All values below are estimates from a machine-learned model of what the named method would give, not calculations or measurements. Some random noise has been added.

Within the ML-predicted r²SCAN+rVV10 approximation, the work of separation after relaxation for Ir(001) on RuO<sub>2</sub>(110) with zirconium at 0.55 monolayer coverage trapped beneath the film (remark: this method has passed no lab check, and failed one on pairs that react) takes the value about 4.13 J/m2.
For the CuPd(110)-on-ZnGa<sub>2</sub>O<sub>4</sub>(001) interface carrying hydrogen at 5.8 atoms per nm² (remark: not checked against measurements), we find the ML-predicted r2SCAN relaxed adhesion energy (work per area to split the interface, minimized over which surface keeps the impurity) to be about 0.6 J/m2.
ML-predicted r²SCAN+rVV10 predicts the relaxed separation energy per unit area for Sn(100) on LiNbO<sub>3</sub>(11-20) with 5.7e14 chlorine atoms per square centimetre between them (remark: this method failed a lab check: a work of adhesion's change between two substrates) to be 0.80 J/m2.
As for Al(111) in contact with TaB(101) across an interface containing 9.3 oxygen atoms per square nanometre (remark: not checked against measurements), the interfacial work of separation with ML-predicted r2SCAN comes out at 1.18 J/m2.
System: Li<sub>2</sub>SiO<sub>3</sub>(100) covered first with 1/3 ML of carbon and then with Cu(111) (remark: not checked against measurements); functional: ML-predicted r2SCAN; relaxed interfacial work of separation: 0.3 J/m2.
